Neural-network predictions for materials that may not exist (not calculations)

Calculations on Zn$_{0.75}$Cd$_{0.25}$S$_{0.75}$Te$_{0.25}$/In$_{0.125}$Al$_{0.3125}$Ga$_{0.5625}$As grown on GaAs(001) with ML-HSE06 with spin–orbit coupling (remark: this method failed a lab check) yield a CBM of In$_{0.125}$Al$_{0.3125}$Ga$_{0.5625}$As relative to Zn$_{0.75}$Cd$_{0.25}$S$_{0.75}$Te$_{0.25}$ of 0.2 eV.
Calculations on ReZr on amorphous ZrO2 with ML-r²SCAN (remark: a learned potential made the glass) yield an unrelaxed work of separation of 3.9 J m-2.
Calculations on a (102)-oriented surface of Cu1 O1 Sb1 Y1 (space group No. 129) with an ML model of the study of adsorption in HSE06+D4 (starting from r²SCAN+rVV10's structures) yield an energy of adsorption of CO from the D4-corrected HSE06 hybrid functional of -0.7 eV.
With ML-r²SCAN on a learned potential's paths, we obtain for migration of the P interstitial in Co1 Ni1 P4 (space group No. 123) (path: the easiest) a migration barrier of 0.9 eV.
With ML-r²SCAN+rVV10, we obtain for monolayer BiOI on Ga(010) an unrelaxed work of separation W$_{sep}$ of 0.3 J m-2.
With ML-r²SCAN with HSE06 band edges, we obtain for interstitial Mg in CaAgScS3 (space group P21/m) (in the growth that favours it most) (remark: further charges may be stable) a defect formation enthalpy with the Fermi energy at midgap of 2.7 eV.
With ML-r²SCAN+rVV10, we obtain for monolayer MoS2 on Bi(01-12) an unrelaxed work of separation W$_{sep}$ of 0.4 J m-2.
Calculations on BiNb2O6Br (space group Imma) with ML-G0W0 with spin-orbit coupling yield a predicted E$_{gap}$ of 2.9 eV.
With ML-r²SCAN, we obtain for Ca3 Cu1 Hf1 O7 Rb3 (space group No. 58) a ΔE$_f$ of -2.5 eV/atom.
With ML-HSE06, we obtain for O-site N in Ag4 O4 Se1 (space group No. 86) (remark: further charges may be stable) an E(0/1-) - E$_{VBM}$ of 1.0 eV.
With ML-r²SCAN+rVV10, we obtain for amorphous Hf41Zr31Ti16Al12 oxide (remark: a learned potential made the glass) a formation energy E$_f$ of -3.6 eV/atom.
With ML-r²SCAN, we obtain for an isolated Si impurity in Hf (space group No. 194) a solution enthalpy referenced to the pure solute element of -0.6 eV.
Calculations on AgMg(110)/ZnAl$_2$O$_4$(001) with ML-r²SCAN+rVV10 with HSE06 band edges yield an electron barrier height of 1.7 eV.
Calculations on a film of tetragonal NbAs(103) on tetragonal CuInSe$_2$(101) with ML-r²SCAN+rVV10 (remark: this method failed a lab check) yield a work of separation of 0.8 J m-2.
With ML-r²SCAN, we obtain for La7Fe16 (space group I-42m) a resistivity ρ at 300 K of 189 μΩ·cm.
With ML-r²SCAN+rVV10, we obtain for Os(0001)/PbF$_2$(111) (remark: this method failed a lab check) a work of separation of 0.9 J m-2.
With ML-r²SCAN, we obtain for ordered Ga$_{0.25}$Al$_{0.75}$Sb (space group No. 51) a m$_h$* of 0.4 m_0.
With ML-r²SCAN+rVV10 with HSE06 band edges, we obtain for hexagonal Sr$_3$GaN$_3$(0001) on an orthorhombic FeSe$_2$(001) substrate a VBM of Sr$_3$GaN$_3$ relative to FeSe$_2$ of -0.6 eV.
Calculations on Br1 Cl7 Ir8 O1 S7 (space group No. 5) with ML-HSE06 yield a predicted E$_{gap}$ of 1.9 eV.
With ML-HSE06, we obtain for Se-site N in Bi2 Cd1 Se4 (space group No. 166) (remark: further charges may be stable) an E(0/1-) - E$_{VBM}$ of 0.0 eV.
With ML-r²SCAN, we obtain for SrSeO3 (space group P21/m) (remark: without LO-TO splitting) a highest Γ-point phonon frequency of 813 1/cm.
With ML-r²SCAN, we obtain for ZrSi on amorphous ZrO2 with 2 O/nm² between them (remark: a learned potential made the glass; this method failed a lab check) a gate electrode EWF of 3.8 eV.
Calculations on O6 P8 Te3 (space group No. 18) with ML-evGW0 yield a predicted E$_{gap}$ of 2.8 eV.
With ML-r²SCAN, we obtain for amorphous 70.6SiO$_2$·14.1Na$_2$O·11.8GeO$_2$·3.5Al$_2$O$_3$ (remark: a learned potential made the glass) a static dielectric constant of 5.4.
With ML-r²SCAN, we obtain for a (001)-oriented surface of Ag1 Cu1 Hf4 (space group No. 123) a work function of 4.2 eV.
With an ML model of the study of adsorption in HSE06 (starting from r²SCAN+rVV10's structures), we obtain for a (001)-oriented surface of Ba2 O3 Sn1 (space group No. 71) an E$_{ads}$ of CO (HSE06) of -0.5 eV.
Calculations on antisite vanadium on the Mg sublattice in Mg1 O6 V2 (space group No. 12) with ML-HSE06 (remark: further charges may be stable) yield an E(1+/0) - E$_{VBM}$ of 3.0 eV.
With ML-HSE06, we obtain for P on S's site in CaMnSiS4 (space group Ama2) (remark: further charges may be stable) an E(0/1-) - E$_{VBM}$ of 1.3 eV.
With ML-r²SCAN+rVV10, we obtain for the Ru(10-10)–1L WS$_2$ interface an unrelaxed work of separation W$_{sep}$ of 1.6 J m-2.
Calculations on Cs2CdI4 (space group Pnma) with ML-r²SCAN yield a m$_e$* of 0.5 m_0.
Calculations on β-Al0.75Ga1.25O3/β-AlGaO3 on β-Al0.25In0.25Ga1.5O3(001) with an ML model of a dielectric-dependent hybrid with spin–orbit coupling (remark: this method failed a lab check) yield a CBM of β-AlGaO$_3$ relative to β-Al$_{0.75}$Ga$_{1.25}$O$_3$ of 0.3 eV.
Calculations on a film of hexagonal Re(0001) on cubic Si(110), coincidence cell 4 with ML-r²SCAN+rVV10 (remark: this method failed a lab check) yield a work of separation of 3.9 J m-2.